{"formula": "CaScAsF₂", "sg": "P6₃mc", "xc": "ML-HSE06, on the structure from r2SCAN", "ion-clamped dielectric constant from the HSE06 hybrid functional": 5.58}
{"formula": "Ce2H4Se", "sg": "R-3m", "xc": "ML-r2SCAN", "high-frequency relative permittivity": 6.97}
{"formula": "NdTlO3", "sg": "P63cm", "xc": "ML-HSE06, on the structure from r2SCAN", "ion-clamped dielectric constant from the HSE06 hybrid functional": 4.51}
{"formula": "Ac(OH)₃", "sg": "P6₃/m", "xc": "ML-r2SCAN", "high-frequency relative permittivity": 3.03}
{"formula": "Y₂LuScS₂O₁₂", "sg": "P-31c", "xc": "ML-HSE06", "high-frequency relative permittivity": 3.29}
{"formula": "ZnRh₂Te₄", "sg": "Fd-3m", "xc": "ML-r2SCAN", "high-frequency relative permittivity": 18.1}
{"formula": "ordered ZnSn₀.₀₆₂₅Ge₀.₅Si₀.₄₃₇₅N₂", "sg": "P1", "xc": "ML-r2SCAN", "electronic dielectric permittivity εel (r2SCAN meta-GGA)": 5.20}
{"formula": "CaZnAs₂O₇", "sg": "P2₁/c", "xc": "ML-HSE06", "high-frequency relative permittivity": 3.02}
{"formula": "Na₂CeMnO₄", "sg": "P2/m", "xc": "ML-r2SCAN", "electronic dielectric permittivity εel (r2SCAN meta-GGA)": 4.28}
{"formula": "Tl3NTe3", "sg": "C2", "xc": "ML-r2SCAN", "electronic dielectric permittivity εel (r2SCAN meta-GGA)": 14.3}
{"formula": "Ce₂TlSb₃P₁₀O₃₈", "sg": "R3", "xc": "ML-r2SCAN+U and HSE06", "high-frequency relative permittivity": 2.93}
{"formula": "Sr₂Si₅N₈", "sg": "Cc", "xc": "ML-r2SCAN", "electronic dielectric permittivity εel (r2SCAN meta-GGA)": 4.20}